Task: estimate the ML-DFT (r2SCAN) result for a neutral Si vacancy ($\mathrm{V_{Si}}$) in N11 Si6 Y3 (P4bm) (silicon-rich environment).
Answer: change of net moment 0.00 μB

Q: What does ML-DFT (r2SCAN) give for a neutral Mn vacancy ($\mathrm{V_{Mn}}$) in Au1 Mn3 N1 (Pm-3m) (manganese-rich environment)?
A: The change of net moment is 2.32 μB.

Q: What does ML-r2SCAN+rVV10 give for a neutral S vacancy ($\mathrm{V_{S}}$) in Rb2 S1 Se2 Sn1 (C2/m) (sulfur-rich environment)?
A: The change of net moment is 0.00 μB.

Q: What does ML-DFT (r2SCAN) give for a neutral Cu vacancy in YCuSi (P4/nmm) (Cu-rich)?
A: The change of net moment is -0.01 μB.

Task: estimate the ML-DFT (r2SCAN) result for a neutral Sc vacancy ($\mathrm{V_{Sc}}$) in P4 Sc7 Se2 Te2 Zn7 (R-3m) (scandium-rich environment).
Answer: change of net moment 0.00 μB

Task: estimate the ML-DFT (r2SCAN) result for a neutral O vacancy ($\mathrm{V_{O}}$) in SrB$_{6}$O$_{10}$ (strontium hexaborate) (P2$_{1}$/c) (oxygen-rich environment).
Answer: change of net moment 0.00 μB

Task: estimate the ML-DFT (r2SCAN) result for a neutral Ba vacancy ($\mathrm{V_{Ba}}$) in Ba2 O18 Os7 (P-1) (barium-rich environment).
Answer: change of net moment 0.11 μB

Q: What does ML-DFT (r2SCAN) give for a neutral vacancy ($\mathrm{V_{Nb}}$) in Nb (columbium) (P-42$_{1}$m) (niobium-rich environment)?
A: The change of net moment is -0.01 μB.

Q: What does ML-DFT (r2SCAN) give for a neutral Ca vacancy ($\mathrm{V_{Ca}}$) in Ca1 Ga2 Zn5 (Immm) (calcium-rich environment)?
A: The change of net moment is 0.00 μB.

Q: What does ML-DFT (r2SCAN) give for a neutral Ir vacancy ($\mathrm{V_{Ir}}$) in Au1 B2 Ir5 Sc2 (P4/mbm) (iridium-rich environment)?
A: The change of net moment is 0.00 μB.

Task: estimate the ML-DFT (r2SCAN) result for a neutral Bi vacancy ($\mathrm{V_{Bi}}$) in Bi4 Ni3 (R-3m) (bismuth-rich environment).
Answer: change of net moment 0.00 μB

Task: estimate the ML-DFT (r2SCAN) result for a neutral Eu vacancy ($\mathrm{V_{Eu}}$) in Eu1 Ni3 (R-3m) (europium-rich environment).
Answer: change of net moment -4.94 μB

Task: estimate the ML-DFT (r2SCAN) result for a neutral Lu vacancy in LuWO4Cl (P-1) (Lu-rich).
Answer: change of net moment 1.13 μB

Task: estimate the ML-DFT (r2SCAN) result for a neutral P vacancy ($\mathrm{V_{P}}$) in Ca2 Fe1 Ge1 O3 P1 (P4/nmm) (phosphorus-rich environment).
Answer: change of net moment 0.06 μB

Q: What does ML-DFT (r2SCAN) give for a neutral P vacancy ($\mathrm{V_{P}}$) in P2 Pd1 W1 (P6$_{3}$/mmc) (phosphorus-rich environment)?
A: The change of net moment is -0.01 μB.

Task: estimate the ML-DFT (r2SCAN) result for a neutral Ir vacancy in IrCr3 (P63/mmc) (Ir-rich).
Answer: change of net moment 0.53 μB

Task: estimate the ML-DFT (r2SCAN) result for a neutral Mo vacancy ($\mathrm{V_{Mo}}$) in Mo5 Sn22 (I4/m) (molybdenum-rich environment).
Answer: change of net moment 0.00 μB

Task: estimate the ML-DFT (r2SCAN) result for a neutral Cu vacancy ($\mathrm{V_{Cu}}$) in Cu2 Ge2 Nd1 (I4/mmm) (copper-rich environment) (remark: 4f moments left out).
Answer: change of net moment 0.00 μB

Q: What does ML-DFT (r2SCAN) give for a neutral Nb vacancy ($\mathrm{V_{Nb}}$) in Fe2 Nb1 Zr1 (Fm-3m) (niobium-rich environment)?
A: The change of net moment is 0.74 μB.

Q: What does ML-DFT (r2SCAN) give for a neutral Ba vacancy ($\mathrm{V_{Ba}}$) in B6 Ba2 O12 Sr1 (R-3) (barium-rich environment)?
A: The change of net moment is 2.02 μB.

Q: What does ML-r2SCAN+rVV10 give for a neutral Ge vacancy in GeBi2Se4 (R3m) (Ge-rich)?
A: The change of net moment is 0.00 μB.

Q: What does ML-DFT (r2SCAN) give for a neutral Al vacancy ($\mathrm{V_{Al}}$) in Al1 B14 Ni20 (Fm-3m) (aluminum-rich environment)?
A: The change of net moment is 0.00 μB.

Q: What does ML-DFT (r2SCAN) give for a neutral Cu vacancy ($\mathrm{V_{Cu}}$) in Al5 Cd4 Cu6 N5 O10 (Cmc2$_{1}$) (copper-rich environment)?
A: The change of net moment is 1.09 μB.

Q: What does ML-DFT (r2SCAN) give for a neutral Te vacancy ($\mathrm{V_{Te}}$) in Cr2 Cu1 Te4 (C2/m) (tellurium-rich environment)?
A: The change of net moment is 1.45 μB.

Q: What does ML-DFT (r2SCAN) give for a neutral P vacancy in TiP2 (I4/mcm) (P-rich)?
A: The change of net moment is 0.00 μB.

Task: estimate the ML-DFT (r2SCAN) result for a neutral N vacancy in SnPd2N2 (I4/mmm) (N-rich).
Answer: change of net moment 0.01 μB

Task: estimate the ML-DFT (r2SCAN) result for a neutral Co vacancy ($\mathrm{V_{Co}}$) in B1 Co3 Zr1 (Pm-3m) (cobalt-rich environment).
Answer: change of net moment 0.61 μB

Q: What does ML-DFT (r2SCAN) give for a neutral Ba vacancy in BaSr2CaHf4O12 (I4mm) (Ba-rich)?
A: The change of net moment is 1.30 μB.

Q: What does ML-r2SCAN+rVV10 give for a neutral Mg vacancy in Mg5TeS4 (I-4m2) (Mg-rich)?
A: The change of net moment is 0.03 μB.

Q: What does ML-DFT (r2SCAN) give for a neutral Ni vacancy ($\mathrm{V_{Ni}}$) in Ni2 Si1 Ti1 (Fm-3m) (nickel-rich environment)?
A: The change of net moment is 0.00 μB.

Q: What does ML-r2SCAN+rVV10 give for a neutral O vacancy in Zn2WO5 (P21/c) (O-rich)?
A: The change of net moment is 0.00 μB.

Q: What does ML-DFT (r2SCAN) give for a neutral Sr vacancy in SrPt2ScAl (I-4m2) (Sr-rich)?
A: The change of net moment is 0.00 μB.